Ac₂GeRhO₆ (C2/m) by ML-r²SCAN shifted to the HSE06 gap => refractive index at 589 nm 2.45
K₂USnO₆ (potassium uranium tin oxide) (Fm3̄m) by ML-r²SCAN + SOC => r2SCAN gap with the coupling 1.93 eV
YAlO₃(001) [Pnma]/ZnIn₂Se₄(001) [I4̄] by ML-r²SCAN+rVV10 => shortest distance across 2.09 Å
cation-ordered wurtzite Zn₃WN₄, copper substitutional on zinc (CuZn) by ML-r²SCAN with HSE06 band edges (remark: further charges may be stable) => transition level below conduction band (0/-1) 2.35 eV